4H-SiC/amorphous La0.9Sc0.1O0.91N0.39 interface; ML-r²SCAN with hybrid band edges (remark: a learned potential made the glass; this method failed a lab check); conduction-edge offset (barrier for electrons): -0.39 eV